Task: estimate the ML-r2SCAN+U result for Ca5SnO6 in C2/m.
Answer: isochoric specific heat at 298 K 0.612 J/(g K)

Q: What does ML-r2SCAN meta-GGA give for LaBO3 in P21/c?
A: The isochoric specific heat at 298 K is 0.423 J/(g K).

Q: What does ML-r2SCAN meta-GGA give for MgNa₂P₂Sn in P1̄?
A: The isochoric specific heat at 298 K is 0.545 J/(g K).

Task: estimate the ML-r2SCAN meta-GGA result for Ba₃KO₁₆SbSn₅ in P2₁/m.
Answer: isochoric specific heat at 298 K 0.364 J/(g K)

Task: estimate the ML-r2SCAN meta-GGA result for CsHMoO4 in P21/c.
Answer: isochoric specific heat at 298 K 0.410 J/(g K)

Task: estimate the ML-r2SCAN+U result for La3ZnFeO8 in P3.
Answer: isochoric specific heat at 298 K 0.401 J/(g K)

Task: estimate the ML-r2SCAN meta-GGA result for BaO₈Si₆ in Imm2.
Answer: isochoric specific heat at 298 K 0.572 J/(g K)

Task: estimate the ML-r2SCAN meta-GGA result for FK₂O₃Sb in Pnma.
Answer: isochoric specific heat at 298 K 0.548 J/(g K)

Q: What does ML-r2SCAN+rVV10 give for SrLi2SiSe3S in P1?
A: The isochoric specific heat at 298 K is 0.456 J/(g K).

Q: What does ML-r2SCAN+rVV10 give for HgLaSbSe in R3̄m?
A: The isochoric specific heat at 298 K is 0.180 J/(g K).

Q: What does ML-r2SCAN meta-GGA give for Pt₇Te in Fm3̄m?
A: The isochoric specific heat at 298 K is 0.133 J/(g K).

Task: estimate the ML-r2SCAN+U result for Sr2TiSiO6 in F-43m.
Answer: isochoric specific heat at 298 K 0.539 J/(g K)